{"formula": "orthorhombic CaMg2Mn2CuTe2O12", "sg": "Pna21, orthorhombic", "xc": "ML-HSE06 hybrid DFT", "estimated energy band gap [eV]": 2.28}
{"formula": "V6CrCu6Sb4Te20", "sg": "Pmm2", "xc": "ML-HSE06 hybrid DFT", "estimated energy band gap [eV]": 0.00}
{"formula": "Ca3WO6", "sg": "C2/m", "xc": "ML-HSE06 hybrid DFT", "estimated energy band gap [eV]": 4.55}
{"formula": "triclinic Al5TlFe2Te4O20", "sg": "P-1, triclinic", "xc": "ML-HSE06 hybrid DFT", "estimated energy band gap [eV]": 3.21}
{"formula": "hexagonal LaV3O9", "sg": "P63/m, hexagonal", "xc": "ML-HSE06 hybrid DFT", "estimated energy band gap [eV]": 4.56}
{"formula": "CaSc22TcSe24S24", "sg": "P1", "xc": "ML-HSE06 hybrid DFT", "estimated energy band gap [eV]": 1.58}
{"formula": "trigonal NiBTe2Se2", "sg": "P-3m1, trigonal", "xc": "ML-HSE06 hybrid DFT", "estimated energy band gap [eV]": 0.00}
{"formula": "LaLu7Mo12O48", "sg": "P1", "xc": "ML-HSE06 hybrid DFT", "estimated energy band gap [eV]": 5.09}